Estimated by a model fitted to DFT

compound & symmetry & case & method & remark & result \\
\hline
wurtzite ZnO & P63mc & Ga on O's site next to a vacancy of O & estimated HSE06 & shallow levels aren't counted & (3+/5+) level relative to the valence band maximum 0.24 eV \\
GaN & - & Fe interstitial defect complexed with a C substitutional on N & surrogate HSE06 & - & pair binding energy for (C_N-Fe_i)^{•} from C_N′ + Fe_i^{••} (positive if bound) 1.94 eV \\